Estimates, from a fitted model

ML-estimated band gap E_g [eV]:
Cd0.8Sm2.1Ag0.092Li0.008Te4 = 1.11
HoInO3 = 3.72
FeIr2S4 = 0.72
Hf2Li2Se6Zn = 1.59
K2Tl3Sb2Br3O18 = 3.24
Ca0.98Mg0.02SnGeO5 = 4.45
BaPdTe0.98Se0.02O6 = 2.07
Ho1.96Lu0.04HgO4 = 3.44
Ga2S6SiZn = 3.57
InK3S11Ta2 = 2.24
K3NaGe3Se8 = 2.29
Ge0.13TePb0.87 = 0.30
CsCu3S4Ti = 2.13
PrBa3P3 = 0.95
CrMn2O5 (space group C2/m) = 1.22
Er5.2Gd0.8I7 = 0.58